Q: What does ML-r2SCAN+rVV10 give for LaCuO3(11-20) [R-3c] on top of YFeO3(100) [Pnma]?
A: The minimum distance across the interface d_min is 1.93 Å.

Task: estimate the ML-r2SCAN+rVV10 result for TiSi2(010) [Cmcm] on top of Ca3SnO(110) [Pm-3m], lattice match 2.
Answer: minimum distance across the interface d_min 2.73 Å

Task: estimate the ML-r2SCAN+rVV10 result for Sr3Sn2O7(001) [Cmcm] on top of Si(111) [Fd-3m], lattice match 3.
Answer: minimum distance across the interface d_min 1.67 Å

Q: What does ML-r2SCAN+rVV10 give for Ba2ZnN2(110) [I4/mmm] on top of Si3Ge(110) [P-4m2] [diamond structure (100)]?
A: The minimum distance across the interface d_min is 1.77 Å.

Task: estimate the ML-r2SCAN+rVV10 result for La2O2Te(101) [I4/mmm] on top of Ca2SiO4(100) [Pnma].
Answer: minimum distance across the interface d_min 2.27 Å

Task: estimate the ML-r2SCAN+rVV10 result for Ta2C(0001) [P-3m1] on top of Cu(111) [Fm-3m], lattice match 2.
Answer: minimum distance across the interface d_min 2.53 Å

Task: estimate the ML-r2SCAN+rVV10 result for Pnma Ca2Si(011) on F-43m CdSe(110).
Answer: minimum distance across the interface d_min 2.53 Å

Q: What does ML-r2SCAN+rVV10 give for Ima2 Ba2In2O5(100) on P63/mmc MoTe2(0001)?
A: The minimum distance across the interface d_min is 2.59 Å.

Task: estimate the ML-r2SCAN+rVV10 result for XeIF7(112) [I4/m] on top of MgAl2C2(0001) [P-3m1].
Answer: minimum distance across the interface d_min 1.73 Å

Q: What does ML-r2SCAN+rVV10 give for BeS(110) [F-43m] on top of InGaO3(11-20) [P6_3/mmc]?
A: The minimum distance across the interface d_min is 1.58 Å.

Q: What does ML-r2SCAN+rVV10 give for ThN(110) [Fm-3m] on top of TlCl(100) [Pm-3m]?
A: The minimum distance across the interface d_min is 2.82 Å.

Task: estimate the ML-r2SCAN+rVV10 result for WB(001) [I4_1/amd] on top of YPt2(110) [Fd-3m].
Answer: minimum distance across the interface d_min 2.13 Å